Task: estimate the ML-r²SCAN result for Gd3ZnS6 [Cmc21].
Answer: highest plasma frequency 1.86 eV

Task: estimate the ML-r²SCAN result for Ti4PbC3 [R-3m].
Answer: density 7.07 g/cm³

Q: What does ML-r²SCAN give for Zr2Cr2Ni13AgAu [P21/m, monoclinic]?
A: The plasmonic quality −ε1/ε2 at 633 nm is 0.19.

Q: What does ML-r2SCAN+rVV10 and r2SCAN give for ZnBe3Se4 [Pmn21, orthorhombic]?
A: The largest shear thickness coupling k2 is 0.4 %.

Task: estimate the ML-r²SCAN result for CaMnTi2N4 [Cmcm, orthorhombic].
Answer: lowest plasmon 12.9 eV

Task: estimate the ML-r²SCAN result for Ti5MgGa4 [P4/mmm, tetragonal].
Answer: interband ε2 (0.5 eV) 47

Task: estimate the ML-r²SCAN result for Ba7Hf2In7As7SO10 [P-1, triclinic].
Answer: widest phonon gap 90 cm-1

Q: What does ML-r²SCAN give for CaLa17Pb6O6 [Immm, orthorhombic]?
A: The cohesive energy is 5.05 eV/atom.